Formula & Symmetry & Functional & Poisson's ratio ν \\
\hline
Mg$_{3}$Sr$_{3}$F$_{8}$ & Immm & ML-r2SCAN meta-GGA & 0.28 \\
Sc3Fe2Sn & P4/mmm & ML-r2SCAN meta-GGA & 0.31 \\
HfNiRhPd & Pmmm & ML-r2SCAN meta-GGA & 0.29 \\
RuPd$_{4}$Ag$_{2}$Ni$_{4}$F$_{8}$ & R$\bar{3}$m & ML-r2SCAN meta-GGA & 0.36 \\
TiSiIrSn & F$\bar{4}$3m & ML-r2SCAN meta-GGA & 0.40 \\
Tc$_{4}$Br$_{5}$ & C2/m & ML-r²SCAN+rVV10 & 0.28 \\
La$_{3}$Ge$_{4}$ & Cmcm & ML-r2SCAN meta-GGA & 0.24 \\
Fe4TiIn3 & I4/mmm & ML-r2SCAN meta-GGA & 0.32 \\
Ni4N3 & I4/mmm & ML-r2SCAN meta-GGA & 0.32 \\
Ga$_{2}$TiO$_{4}$ & Imma & ML-r²SCAN+U & 0.33 \\
PtPdTe$_{3}$ & P2$_{1}$/m & ML-r²SCAN+rVV10 & 0.32 \\
In$_{2}$RhCa$_{3}$ & C2/c & ML-r2SCAN meta-GGA & 0.31 \\
MnSc$_{3}$V$_{4}$ & P4/mmm & ML-r2SCAN meta-GGA & 0.25 \\
Co$_{3}$S & Pnma & ML-r2SCAN meta-GGA & 0.32 \\
MnFe$_{4}$S$_{8}$ & I4mm & ML-r2SCAN meta-GGA & 0.24 \\
Zr$_{5}$ScN$_{6}$ & C2/m & ML-r2SCAN meta-GGA & 0.24 \\